Surrogate-model predictions

formula; functional; remark; work of separation [J/m²]
R32 Ni3S2(21-31) on Im-3m Cr(110); ML-predicted r2SCAN+rVV10; -; 3.22
film of Mo(110) on Cu2ZnGeS4(001); ML-predicted r2SCAN+rVV10; this method failed a lab check: work of separation; 2.23
film of YPt2(100) on PtS(101); ML-predicted r2SCAN+rVV10; this method failed a lab check: work of separation; 2.62
CuZn(110)/rutile-structured MgF2(101) interface; ML-predicted r2SCAN+rVV10; this method failed a lab check: a work of adhesion's change between two substrates; 0.41
film of PdAs2(110) on Ta2N(10-10); ML-predicted r2SCAN+rVV10; -; 2.7
film of LaInO3(100) on CsAu(110); ML-predicted r2SCAN+rVV10; -; 0.86
film of LaH2(110) on Ga2Se3(010); ML-predicted r2SCAN+rVV10; this method failed a lab check: work of separation; 1.83
film of V3Sn(110) on Cu2O(110); ML-predicted r2SCAN+rVV10; this method failed a lab check: work of separation; 4.31
film of Sr3SnO(100) on ZnGa2Te4(001); ML-predicted r2SCAN+rVV10; this method failed a lab check: work of separation; 1.61
Sn(100)/Co2Si-structured Ni2Si(101) interface; ML-predicted r2SCAN+rVV10; this method has passed no lab check, and failed one on pairs that react; 2.04
film of Co2Si(001) on trigonal GeO2(10-11); ML-predicted r2SCAN+rVV10; this method failed a lab check: work of separation; 2.14
Pnma FeB(210) on P-6m2 TaN(10-10); ML-predicted r2SCAN+rVV10; -; 2.22